Compound  Space group  System  Method  Remark  Transition level ε(0/-) measured from the VBM [eV]
BaSr2F6  I4/mmm  Li replacing Sr  ML-r²SCAN with HSE06 band edges  further charges may be stable  2.6
Be2Ru3O8  C2/m  Dy replacing Ru  ML-r²SCAN with HSE06 band edges  further charges may be stable; 4f levels left out  0.7
AgMg2InS4  I-42m  N on S's site  ML-DD-RSH-CAM  further charges may be stable  1.6
SrCuAsTe2Se  P4212  Cu vacancy  ML-HSE06 hybrid DFT  further charges may be stable  0.0
ordered BeSn0.5Si0.5As2  I-4  Pt replacing As  ML-DD-RSH-CAM  further charges may be stable  0.8
Al3Sn2Hg2As4P3  C2  missing P atom  ML-HSE06 hybrid DFT  further charges may be stable  0.7
KZnGaAl2P4  Cc  Dy replacing K  ML-r²SCAN with HSE06 band edges  further charges may be stable; 4f levels left out  2.0
CaZn2Sb2  P-3m1  Al replacing Zn  ML-r²SCAN+rVV10 with HSE06 band edges  further charges may be stable  0.5
SrSi4O9  P-6c2  N replacing O  ML-r²SCAN with HSE06 band edges  further charges may be stable  2.2
BaMgAsF  P4/nmm  Cr replacing Mg  ML-DD-RSH-CAM  further charges may be stable  1.5
LuScO3  Pnma  N replacing O  ML-HSE06 hybrid DFT  further charges may be stable  2.1
Cd2GeSiAs4  I-4  Li on Cd's site  ML-DD-RSH-CAM  further charges may be stable  0.0
Si5O(AsO4)6  R-3  interstitial Si  ML-r²SCAN with HSE06 band edges  further charges may be stable  4.6
BeZnGa2As2Te2  P2  Li replacing Zn  ML-r²SCAN with HSE06 band edges  further charges may be stable  0.0
Ba6SrZr(BO3)6  R-3  Be replacing B  ML-r²SCAN with HSE06 band edges  further charges may be stable  1.4
BaF2  Fm-3m  Rh replacing Ba  ML-r²SCAN with HSE06 band edges  further charges may be stable  6.2
Ag2BaSnS4  I-4  Ag-on-Ba antisite  ML-HSE06 hybrid DFT  further charges may be stable  0.1
PbTi2SnO6  P4/mmm  O vacancy  ML-r²SCAN with HSE06 band edges  further charges may be stable  1.9
BaBiSbO6  P-31c  Sr replacing Sb  ML-r²SCAN with HSE06 band edges  further charges may be stable  1.9
WSeO  P-3m1  missing W atom  ML-HSE06 hybrid DFT  further charges may be stable  0.6
CoCuO2  P2/m  missing O atom  ML-DD-RSH-CAM  further charges may be stable  2.0
BaMoWO6  P-421m  Mo-on-W antisite  ML-DD-RSH-CAM  further charges may be stable  2.1
Cu2MgSnSe4  I-4  Sb replacing Se  ML-r²SCAN with HSE06 band edges  further charges may be stable  0.6
ordered Ca1.5Sr1.5SbN  P63/mmc  C replacing Sb  ML-HSE06 hybrid DFT  further charges may be stable  0.7
Zr3Sn2Se8  C2/m  Co replacing Zr  ML-r²SCAN+rVV10 with HSE06 band edges  further charges may be stable  0.0
Ba2Mg(BO3)2  R-3m  Si on B's site  ML-HSE06 hybrid DFT  further charges may be stable  3.6
NaScHfSe4  P21/m  Ni replacing Na  ML-r²SCAN+rVV10 with HSE06 band edges  further charges may be stable  1.3
GeO  Pca21  N replacing Ge  ML-HSE06 hybrid DFT  further charges may be stable  0.9
Ag2Al2TeSe3  C2  N on Al's site  ML-r²SCAN+rVV10 with HSE06 band edges  further charges may be stable  1.2
Sr2ZnBiP  P21/m  Pb replacing Bi  ML-r²SCAN+rVV10 with HSE06 band edges  further charges may be stable  0.0
LiNbO3  R3c  interstitial Li  ML-r²SCAN with HSE06 band edges  further charges may be stable  4.6
ZnGa4As4S  R3m  N replacing S  ML-HSE06 hybrid DFT  further charges may be stable  0.0